Rough figures, taken from calculations and perturbed at random

Calculations on a Mg atom occupying a Ga site paired with a Ga vacancy in 3C-GaP with approximate HSE06 (remark: Mg_Ga–v_Ga can rearrange into a lower defect; v_Ga can rearrange into a lower defect) yield a Fermi-level-dependent binding energy at the conduction band's bottom of -1.02 eV.
Calculations on a single Ga atom replacing Cd with interstitial H as its nearest neighbour in zinc-blende CdTe with approximate HSE06 yield a fixed-charge binding energy for Ga_Cd(+1) + H_i(+1) → Ga_Cd–H_i(+2) of -0.33 eV.